Estimated by a model fitted to DFT

{"formula": "polar orthorhombic HfO2", "case": "F at a site normally held by O with the K_i defect as its nearest neighbour", "xc": "ML-HSE06", "remark": "shallow levels aren't counted", "+2/0 level relative to the VBM [eV]": 5.15}
{"formula": "sphalerite ZnTe", "case": "Hf on Zn's site next to W on Zn's site", "xc": "estimated HSE06", "remark": "shallow levels aren't counted", "energy of the +3/+2 transition above the valence band top [eV]": 0.3}
{"formula": "monoclinic ZrO2", "case": "Ca_Zr-Co_i complex", "xc": "ML-predicted HSE06", "remark": "shallow levels aren't counted", "ε(0/-1) − E_V [eV]": 3.17}
{"formula": "diamond cubic Si", "sg": "Fd-3m", "case": "nearest-neighbour pair of a single Mn interstitial and one Cu atom in an interstitial position", "xc": "ML-HSE06", "binding energy of the pair in charge state +1 [eV]": 0.54}